1. Ni$_{51}$Si$_{33}$N$_{11}$H$_5$ glass (mass density 2.134 g cm⁻³): ML-r2SCAN+rVV10 (remark: a learned potential made the glass) formation energy -0.20 eV/atom